Neural-network predictions for real and hypothetical materials

CoRb3O3 (P6_3/m) | ML-r2SCAN+U shifted to the HSE06 gap | energy at which direct absorption first reaches 10 per micrometre: 3.96 eV
BiAl(BO3)2 (C2) | ML-r2SCAN shifted to the HSE06 gap + spin-orbit coupling | energy at which direct absorption first reaches 10 per micrometre: 5.52 eV